According to ML-DFT (r2SCAN), TaV3Ir4Pt4W4 [No. 166] has an opaque-surface solar absorptance α_sol of 37.2 %.
According to ML-r2SCAN+rVV10, ZrGeTe4(010) on PrOI(001) has a closest atomic contact across the interface of 3.81 Å.
According to ML-DFT (r2SCAN), Hf4Sc8Al2InO31 [No. 7] has an atomisation energy per atom including spin-orbit effects of 6.48 eV/atom.
According to ML-DFT (r2SCAN), Sr3MoO6 [C2/m] has a magnetic moment of 0.000 Bohr magnetons per atom.
According to ML-DFT (r2SCAN), V2Co2Pd [No. 127] has a real relative permittivity (n² − k²) at 633 nm of 10.7.
At the ML-DFT (r2SCAN) level, Ta5VRu4 [P4/mmm] shows a formation energy with SOC of -0.37 eV/atom.
According to ML-DFT (r2SCAN), Mg6Ir7Ga16 [Fm-3m] has a lowest bulk plasmon energy of 17.3 eV.
According to ML-DFT (r2SCAN), Na2Y4Bi2CN [P4/mmm] has a ρλ product along the least favorable axis of 60 ×10⁻¹⁶ Ω m².
At the ML-r2SCAN+U+rVV10 shifted to the HSE06 gap level, KNiBr3 [No. 194] shows a η_max of an ideal 0.5 μm thick solar cell (direct transitions only) of 0.6 %.
According to ML-r2SCAN+rVV10, K2PtMn2 [No. 71] (calculated at 300 K) has a κ_lat (grain size 100 nm) of 1.49 W/m·K.
At the ML-DFT (r2SCAN) level, Sc6NiV2 [No. 189] shows an ε2 at 1.25 eV excluding the intraband (Drude) term of 27.7.
At the ML-DFT (r2SCAN) level, Sc3PtNiMg3 [No. 174] shows an electronic DOS at the Fermi energy of 0.77 per eV per atom.
At the ML-r2SCAN+U level, Na3Cu4AgCl12 [No. 216] shows a magnetization of 0.045 T.
According to ML-r2SCAN+rVV10 with HSE06 band edges, a substitutional Ni impurity at the Zn site in AgZn2AlTe4 [No. 121] (Δμ at the growth limit of lowest defect ΔHf) (remark: further charges may be stable) has an E_form at the VBM (q = 0) of 0.72 eV.
At the ML-hybrid DFT (HSE06) level, SrAuSb4 [No. 6] shows a predicted Eg^SOC of 0.00 eV.
According to ML-r2SCAN with HSE06 band edges, InGaAs2(001) with a Cr3Ga overlayer (remark: this method failed a lab check) has a hole Schottky barrier of 0.54 eV.